Within ML-r2SCAN+rVV10, the VNi2Te2 homobilayer (remark: this method failed a lab check) is found to have a reversible work of separation per unit interface area of 0.381 J/m^2.
Within ML-r2SCAN+rVV10, the SnTaS4 homobilayer (remark: this method failed a lab check) is found to have a reversible work of separation per unit interface area of 0.304 J/m^2.
the BaSbSe2F homobilayer was studied in ML-r2SCAN+rVV10 (remark: this method failed a lab check), where its reversible work of separation per unit interface area equals 0.332 J/m^2.
the ZrNbSe4 homobilayer was studied in ML-r2SCAN+rVV10 (remark: this method failed a lab check), where its reversible work of separation per unit interface area equals 0.339 J/m^2.